Task: estimate the ML-hybrid DFT (HSE06) result for Si on As's site in Zn4O(AsO4)2 (P21/c) (remark: further charges may be stable).
Answer: transition level above valence band (0/-1) 0.73 eV